Estimates for ideal, clean interfaces

cubic Cu3Au(111)/tetragonal molybdenum disilicide (110) junction / surrogate r2SCAN+rVV10 / work of separation: 3.21 J/m2
nickel monoaluminide (110)/dimolybdenum carbide (101) stack / surrogate r2SCAN+rVV10 (remark: this method has passed no lab check, and failed one on pairs that react) / work of separation: 3.21 J/m2
hexagonal SrCuAs(10-10)/orthorhombic SrN6(011) junction / surrogate r2SCAN+rVV10 / work of separation: 0.51 J/m2
Fm-3m Ag(110) on R3m BaTiO3(11-20) / surrogate r2SCAN+rVV10 (remark: this method failed a lab check: work of separation) / work of separation: 0.88 J/m2
P-43m Cu3TaSe4(110) on Pnma SrSnO3(001) / surrogate r2SCAN+rVV10 / work of separation: 0.97 J/m2
titanium nitride (001)/yttrium fluoride (001) stack / surrogate r2SCAN+rVV10 (remark: this method failed a lab check: a work of adhesion's change between two substrates) / work of separation: 1.02 J/m2
P63/mmc Zr2InN(0001) on R-3m PdCoO2(01-15) / surrogate r2SCAN+rVV10 / work of separation: 4.51 J/m2
CsCl-type NdHg(111)/cubic silicon(100) junction / surrogate r2SCAN+rVV10 (remark: this method failed a lab check: work of separation) / work of separation: 2.53 J/m2
hcp lutetium(0001)/tetragonal Ti5Te4(110) junction / surrogate r2SCAN+rVV10 / work of separation: 1.97 J/m2
cubic LaMg2(110)/D0a TaNi3(010) junction / surrogate r2SCAN+rVV10 / work of separation: 3.59 J/m2
cubic indium phosphide (100)/cubic TiPtGe(100) junction / surrogate r2SCAN+rVV10 / work of separation: 3.09 J/m2
beryllium(0001)/lithium tantalate (10−10) stack / surrogate r2SCAN+rVV10 (remark: this method failed a lab check: a work of adhesion's change between two substrates) / work of separation: 0.88 J/m2
cubic TiIr3(100)/defect chalcopyrite zinc aluminum selenide (100) junction / surrogate r2SCAN+rVV10 (remark: this method failed a lab check: work of separation) / work of separation: 2.34 J/m2
Pa-3 PdAs2(100) on Fm-3m CdO(100) / surrogate r2SCAN+rVV10 (remark: this method failed a lab check: work of separation) / work of separation: 0.97 J/m2
hexagonal cobalt(10-11)/tetragonal Ta2Ni(110) junction / surrogate r2SCAN+rVV10 / work of separation: 5.3 J/m2
AlB2-type yttrium disilicide (11-20)/cubic V3Ge(100) junction / surrogate r2SCAN+rVV10 / work of separation: 2.95 J/m2